Machine-learning estimates, not calculations

| compound | space group | case | method | remark | result |
|---|---|---|---|---|---|
| orthorhombic hafnium oxide (HfO2) | Pca21, orthorhombic | pair made of aluminum at the hafnium position and a hafnium vacancy defect | ML-predicted HSE06 | - | complex binding energy for Al_Hf^{×} + Vac_Hf^{×} → (Al_Hf–Vac_Hf)^{×} (positive = bound) 1.16 eV |
| α-quartz silica | - | pair made of calcium at the silicon position and the chromium interstitial | ML-estimated HSE06 | - | complex binding energy for EF = Ev + Eg/2 (positive = bound) 3.03 eV |
| cubic carbon (C) | Fd-3m, cubic | pair made of substitutional sulfur and substitutional zinc | ML-predicted HSE06 | - | complex binding energy for S_C^{•} + Zn_C′′ → (S_C–Zn_C)′ (positive = bound) 3.3 eV |
| α-alumina | - | pair made of tin at the aluminum position and tantalum at the aluminum position | ML-estimated HSE06 | - | complex binding energy for Sn_Al^{•} + Ta_Al^{×} → (Sn_Al–Ta_Al)^{•} (positive = bound) 1.2 eV |
| diamond cubic silicon | Fd-3m, cubic | pair made of substitutional silver and substitutional silver | ML-HSE06 | - | complex binding energy for Ag_Si^{×} + Ag_Si^{•} → (Ag_Si–Ag_Si)^{•} (positive = bound) 1.63 eV |
| C-type yttrium oxide | - | pair made of sulfur at the oxygen position and the nickel interstitial | ML-estimated HSE06 | shallow levels aren't counted | charge-state transition level (4+/2+) under the CBM 4.63 eV |
| 4H-silicon carbide | - | pair made of bismuth at the silicon position and tellurium at the carbon position | surrogate HSE06 | - | complex binding energy for Bi_Si′ + Te_C^{•} → (Bi_Si–Te_C)^{×} (positive = bound) 1 eV |
| ZrO2 | P21/c | Zn migration by the vacancy mechanism, monoclinic, on Zr's site, paired with a vacancy of Zr, charge -6 | ML-predicted HSE06 | - | migration barrier 2.12 eV |
| wurtzite GaN | P63mc | S on N's site next to Ti on Ga's site | estimated HSE06 | shallow levels aren't counted | charge-state transition level (2+/+) referenced to the VBM 2.01 eV |
| Si2N2O | Cmc21 | Ga on Si's site next to a vacancy of Si | ML-HSE06 | - | complex binding energy for Ga_Si^{×} + Vac_Si^{•} → (Ga_Si–Vac_Si)^{•} (positive = bound) 1.23 eV |
| HfSiO4 | I41/amd | Mg on Si's site next to interstitial K | surrogate HSE06 | - | complex binding energy for Mg_Si^{×} + K_i^{•} → (Mg_Si–K_i)^{•} (positive = bound) 0.92 eV |
| β-Ga2O3 | C2/m | Cu on Ga's site next to F on O's site | ML-predicted HSE06 | - | complex binding energy for Cu_Ga′′ + F_O^{•} → (Cu_Ga–F_O)′ (positive = bound) 1.51 eV |
| monoclinic ordered Hf0.5Zr0.5O2 | Pc, monoclinic | pair made of strontium at the zirconium position and tungsten at the hafnium position, ordered alloy | ML-HSE06 | shallow levels aren't counted | charge-state transition level (0/-) referenced to the VBM 3.43 eV |
| c-indium oxide | - | pair made of titanium at the indium position and titanium at the indium position | ML-estimated HSE06 | - | complex binding energy for Fermi level at the host's own trapped hole's level (positive = bound) -0.25 eV |
| Ge | Fd-3m | Mn migration by the interstitial mechanism, diamond-cubic, charge 0 | ML-estimated r2SCAN | - | migration barrier 0.31 eV |
| bulk 2H-tungsten disulfide | P63/mmc, hexagonal | hafnium diffusing interstitially, q=+2 | ML-estimated HSE06 | - | migration barrier 1.5 eV |
| wurtzite aluminum nitride | P63mc, hexagonal | pair made of iron at the aluminum position and an aluminum vacancy defect | ML-predicted HSE06 | - | complex binding energy for neutral pair from neutral constituents (positive = bound) 0.27 eV |
| rhombohedral lanthanum aluminate | R-3c, rhombohedral | pair made of magnesium at the lanthanum position and the copper interstitial | ML-predicted HSE06 | - | complex binding energy for Mg_La′ + Cu_i′ → (Mg_La–Cu_i)′′ (positive = bound) 0.68 eV |
| zinc blende gallium arsenide | F-43m, cubic | palladium diffusing interstitially, q=+2 | ML-predicted r2SCAN | - | migration barrier 0.61 eV |
| zinc blende Si0.5Ge0.5 | - | pair made of carbon at the silicon position and sodium at the silicon position, ordered alloy | ML-estimated HSE06 | - | complex binding energy for C_Si^{×} + Na_Si′ → (C_Si–Na_Si)′ (positive = bound) 0.64 eV |